compound; space group; case; method; remark; result
AgCuAl₂O₄; C2/c, no. 15; -; ML-r²SCAN; -; bulk modulus 177 GPa
amorphous Ti36Al36Mg28 oxide; -; -; ML-r²SCAN; a learned potential made the glass; static dielectric constant 15
glassy aluminum lanthanum boron oxynitride (Al₀.₇₁La₀.₂₁B₀.₀₈O₀.₆₈₉N₀.₅₄₁); -; -; ML-r²SCAN; a learned potential made the glass; static dielectric constant 13
NaGeAs; P6₃mc, no. 186; As self-interstitial (Asᵢ); ML-HSE; further charges may be stable; transition level above valence band (+1/0) 0.1 eV
La₃Y₉Ge₈Rh₈; R3m, no. 160; neutral Ge vacancy defect (VGe), Ge-rich; ML-r²SCAN; -; formation energy 2.8 eV
Y₂B; R-3m, no. 166; -; ML-r2SCAN+rVV10; without LO-TO splitting; highest zone-center phonon 446 cm⁻¹
amorphous Se53Ge27Ga20 oxide; -; -; ML-r2SCAN+rVV10; a learned potential made the glass; density 4.2 g/cm³
NbPt on ZrO₂, with 2 O/nm² at the interface; -; -; ML-r²SCAN; "a learned potential made the glass; this method failed a lab check"; effective work function 4.1 eV
Zr₂TiN₄; Fd-3m, no. 227; -; ML-r²SCAN; -; bulk modulus 224 GPa
AlGaSb (Al fraction 0.6875)/GaAsSb (Sb fraction 0.9375) interface grown on InP(001); -; -; ML-HSE06+SOC; this method failed a lab check; electron barrier from the first layer into the second 0.0 eV
amorphous As oxynitride with 17% N; -; -; ML-HSE; a learned potential made the glass; estimated gap with tail states 3.5 eV
orthorhombic Ni₂Si (100)/AlTe (0001) [R3m]; -; -; ML-r2SCAN+rVV10 with HSE06 band edges; this method failed a lab check; electron barrier 0.5 eV
glassy Sc₀.₅₆Si₀.₄₄O₁.₇₂; -; -; an ML model of a learned potential; -; density 3.1 g/cm³
amorphous Sb59Ga26Ge15 oxide; -; -; ML-r2SCAN+rVV10; a learned potential made the glass; Young's modulus 85 GPa
YF₃; P4/nmm, no. 129; Y self-interstitial (Yᵢ); ML-HSE; further charges may be stable; transition level above valence band (+1/0) 8.3 eV
Mg₂Zn₄Sb₃N₉; P-1, no. 2; -; ML-r²SCAN; -; bulk modulus 138 GPa
In₀.₄₃₇₅Al₀.₅₆₂₅P₀.₁₈₇₅Sb₀.₈₁₂₅/InAs interface grown on InP(001); -; -; ML-HSE06+SOC; this method failed a lab check; electron barrier from the first layer into the second -1.1 eV
AgNbO3/BaTi0.5Ge0.5O3 on PbHfO3(001); -; -; an ML model of a dielectric-dependent hybrid+SOC; this method failed a lab check; electron barrier from the first layer into the second 1.0 eV
YCaF₅; C2/c, no. 15; -; ML-r²SCAN; -; shear modulus 40 GPa
Sr0.5Pb0.5HfO3/BaSn0.5Ge0.5O3 on LaLuO3(001); -; -; an ML model of a dielectric-dependent hybrid+SOC; this method failed a lab check; electron barrier from the first layer into the second -3.3 eV
Rb₂CrO₃(SeO₄); P2₁/c, no. 14; -; ML-r²SCAN; -; estimated band gap 3.0 eV
MnSn₁₅O₃₂; Fmmm, no. 69; -; ML-r²SCAN; -; hole mass 2.4 m_e
La2AgGa3; Pmm2; -; ML-r²SCAN; -; plasma frequency 3.1 eV
Co₅As₂; R-3m, no. 166; -; ML-r²SCAN; -; formation energy 0.1 eV per atom